Predictions of a model fitted to DFT for possibly hypothetical materials.

Crystal & Space group & Case & Functional & Remark & Result \\
\hline
MgHgIr$_{2}$S$_{5}$ & R-3c & - & ML-r²SCAN+rVV10 and r²SCAN & - & wavenumber of the most intense infrared band 317 cm-1 \\
YAu$_{6}$Al & C2/m & - & ML-DFT-r2SCAN & - & mean sound velocity v$_{m}$ 1.40 km s⁻¹ \\
film of bcc Na(110) on cubic LaZn(111) & - & - & ML-r²SCAN+rVV10 & - & shortest interatomic distance across the interface 2.95 Å \\
La$_{2}$AuAs$_{2}$O & C2/m & - & ML-r²SCAN shifted to the HSE06 gap & - & threshold energy for direct absorption of 1 per micrometer 0.66 eV \\
Sb2S3 & C2/m & - & ML-r²SCAN+rVV10 and r²SCAN & - & integrated IR intensity (strongest peak) 1230 km/mol \\
TlTa$_{3}$O$_{6}$(SeO$_{3}$)$_{2}$ & Cmce & - & ML-DFT-r2SCAN & - & electron mass parallel to the c-axis 0.98 mₑ \\
K2CaSiO4 & P3121 & - & ML-DFT-r2SCAN & - & elastic constant C$_{13}$ 42 GPa \\
BeZn3Si2 & C2/m & - & ML-DFT-r2SCAN & - & spectral reflectance R(λ) at 633 nm 60.5 % \\
Sn3Mg2Al3 & Immm & - & ML-DFT-r2SCAN & - & ρλ figure of merit along the worst transport axis 11.4 ×10⁻¹⁶ Ω m² \\
ordered Rb$_{0.25}$Na$_{0.75}$Ag$_{2}$ & R3m & - & ML-DFT-r2SCAN & - & Fermi-level density of states 0.309 per eV per atom \\
SmY$_{5}$Ge$_{2}$Ru$_{4}$Au & P2/c & - & ML-DFT-r2SCAN & - & spectral reflectance R(λ) at 450 nm 48.5 % \\
Rb2AlAsS4 & I-4 & Rb vacancy & ML-DFT-HSE06 & further charges may be stable & E$_{CBM}$ - E(0/-) 2.52 eV \\